Estimates, from a fitted model

# ML-estimated incompressibility [GPa]; ML-estimated θ_D [K]; ML-estimated shear modulus [GPa]
N2O5Si, 18 329 13.9
Ir0.71Ru0.29, 340 449 218
Nd4Co3O8, 130 357 58
Ir0.6Re0.4, 370 445 241
Lu0.1Sc0.9, 56 305 30.8
Er5Si3, 79 304 56
C3Br5, 9 129 5.1
CrN2, 330 1003 255
TmBCu2, 120 334 59
Fe3P0.1S0.9, 140 336 47.3
Ge0.78Mn0.22, 90 369 56
Ni3Rh, 200 428 84
Mg0.2Mn0.8Cr2O4, 200 568 71
GdO6, 32 263 15.5
GdP4, 67 349 38.6
Cl2Ca(GeO3)2, 41 319 21.8